Machine-learning estimates, not calculations

{"compound": "Pm-3m HoRh(111) on Fm-3m PbF2(111)", "method": "ML-predicted r2SCAN+rVV10", "remark": "this method failed a lab check: work of separation", "work of separation W_sep [J m⁻²]": 1.7}
{"compound": "orthorhombic Zr2Se(010)/half-Heusler TmNiSb(110) junction", "method": "ML-predicted r2SCAN+rVV10", "remark": "this method failed a lab check: work of separation", "work of separation W_sep [J m⁻²]": 2.3}
{"compound": "B2 TmTl(111)/hexagonal BeO(0001)A junction", "method": "ML-predicted r2SCAN+rVV10", "remark": "this method failed a lab check: work of separation", "work of separation W_sep [J m⁻²]": 2.3}
{"compound": "cubic SrMg(100)/rhombohedral B13C2(01-15) junction", "method": "ML-predicted r2SCAN+rVV10", "work of separation W_sep [J m⁻²]": 3.4}
{"compound": "rhombohedral Bi(01-12)/NaCl-type LiI(110) junction", "method": "ML-predicted r2SCAN+rVV10", "remark": "this method failed a lab check: work of separation", "work of separation W_sep [J m⁻²]": 0.2}
{"compound": "Pm-3m Sc3InN(100) on Pnma Ca2Sn(100)", "method": "ML-predicted r2SCAN+rVV10", "remark": "this method failed a lab check: work of separation", "work of separation W_sep [J m⁻²]": 1.4}
{"compound": "Ca(001)/Ta-terminated TaN(0001) (tungsten carbide type)", "method": "ML-predicted r2SCAN+rVV10", "remark": "this method has passed no lab check, and failed one on pairs that react", "work of separation W_sep [J m⁻²]": 2.5}
{"compound": "trigonal BaSb2O6(10-12)/cubic ZnS(110) junction", "method": "ML-predicted r2SCAN+rVV10", "work of separation W_sep [J m⁻²]": 0.9}
{"compound": "Pnma NiGe(101) on Fm-3m Ir2P(111)", "method": "ML-predicted r2SCAN+rVV10", "work of separation W_sep [J m⁻²]": 3.3}
{"compound": "cubic TiN(100)/orthorhombic KAuO2(001) junction", "method": "ML-predicted r2SCAN+rVV10", "remark": "this method failed a lab check: work of separation", "work of separation W_sep [J m⁻²]": 0.2}
{"compound": "orthorhombic BaI2(101)/monoclinic Nb2O5(100) junction", "method": "ML-predicted r2SCAN+rVV10", "work of separation W_sep [J m⁻²]": 0.5}
{"compound": "trigonal SiTe2(0001)/D019 Ti3Al(0001) junction", "method": "ML-predicted r2SCAN+rVV10", "work of separation W_sep [J m⁻²]": 2.5}
{"compound": "CuPd(110)/zircon-type YVO4(110)", "method": "ML-predicted r2SCAN+rVV10", "remark": "this method failed a lab check: a work of adhesion's change between two substrates", "work of separation W_sep [J m⁻²]": 0.8}
{"compound": "P6/mmm LaZn5(0001) on Im-3m Ta(111)", "method": "ML-predicted r2SCAN+rVV10", "work of separation W_sep [J m⁻²]": 3.6}
{"compound": "cubic InP(110)/orthorhombic GeSe(100) junction", "method": "ML-predicted r2SCAN+rVV10", "work of separation W_sep [J m⁻²]": 0.4}
{"compound": "CrB-type TaB(010)/tetragonal Th2N2Te(101) junction", "method": "ML-predicted r2SCAN+rVV10", "remark": "this method failed a lab check: work of separation", "work of separation W_sep [J m⁻²]": 1.9}
{"compound": "cubic HfRu(110)/tetragonal CuInSe2(110) junction", "method": "ML-predicted r2SCAN+rVV10", "remark": "this method failed a lab check: work of separation", "work of separation W_sep [J m⁻²]": 2.3}
{"compound": "cubic HoTe(100)/NaCl-type PaN(111) junction", "method": "ML-predicted r2SCAN+rVV10", "work of separation W_sep [J m⁻²]": 2}
{"compound": "rhombohedral BaGeF6(01-12)/cubic RbCl(100) junction", "method": "ML-predicted r2SCAN+rVV10", "work of separation W_sep [J m⁻²]": 0.4}
{"compound": "Im-3m Nb(100) on Fdd2 PtF4(010)", "method": "ML-predicted r2SCAN+rVV10", "remark": "this method failed a lab check: work of separation", "work of separation W_sep [J m⁻²]": 6.1}
{"compound": "orthorhombic V2B3(111)/trigonal SrMg2As2(0001) junction", "method": "ML-predicted r2SCAN+rVV10", "remark": "this method failed a lab check: work of separation", "work of separation W_sep [J m⁻²]": 1.5}
{"compound": "orthorhombic PbO(100)/hexagonal Na3Sb(0001) junction", "method": "ML-predicted r2SCAN+rVV10", "work of separation W_sep [J m⁻²]": 0.3}
{"compound": "tetragonal FePt(100)/rhombohedral B13C2(01-12) junction", "method": "ML-predicted r2SCAN+rVV10", "work of separation W_sep [J m⁻²]": 4.2}
{"compound": "orthorhombic GeS(100)/hexagonal SrCuAs(0001) junction", "method": "ML-predicted r2SCAN+rVV10", "work of separation W_sep [J m⁻²]": 0.8}
{"compound": "hexagonal C(0001)/orthorhombic PbCl2(001) junction", "method": "ML-predicted r2SCAN+rVV10", "remark": "this method failed a lab check: work of separation", "work of separation W_sep [J m⁻²]": 0.3}
{"compound": "P4/mmm CuAu(110) on I4/mcm Co2B(101)", "method": "ML-predicted r2SCAN+rVV10", "work of separation W_sep [J m⁻²]": 3.1}
{"compound": "cubic CaS(100)/cubic GaN(100) junction", "method": "ML-predicted r2SCAN+rVV10", "work of separation W_sep [J m⁻²]": 1.1}
{"compound": "cubic LaPb3(100)/cubic BAs(110) junction", "method": "ML-predicted r2SCAN+rVV10", "remark": "this method failed a lab check: work of separation", "work of separation W_sep [J m⁻²]": 1.3}
{"compound": "Hf(0001)/molybdenum disilicide-type WSi2(110)", "method": "ML-predicted r2SCAN+rVV10", "remark": "this method has passed no lab check, and failed one on pairs that react", "work of separation W_sep [J m⁻²]": 4.5}
{"compound": "I-42d CaGeN2(110) on R-3m KYS2(0001)", "method": "ML-predicted r2SCAN+rVV10", "work of separation W_sep [J m⁻²]": 0.6}
{"compound": "CaCu5-type YCo5(0001)/TiSi2(010) (Cmcm) junction", "method": "ML-predicted r2SCAN+rVV10", "work of separation W_sep [J m⁻²]": 4.5}
{"compound": "tetragonal TiAl(110)/InSe(0001) (P-6m2) junction", "method": "ML-predicted r2SCAN+rVV10", "remark": "this method failed a lab check: work of separation", "work of separation W_sep [J m⁻²]": 1.2}